ML-r2SCAN gives CuNiRh [#129] a predicted bandgap of 0.0 eV.
ML-r²SCAN+rVV10 gives Ca2GeO8Ti2 [#12] a predicted bandgap of 3.2 eV.
ML-r2SCAN predicts that Ca3HfMg2 [#123] has a predicted bandgap of 0.0 eV.
ML-r2SCAN gives Cu4VZr [#216] a predicted bandgap of 0.0 eV.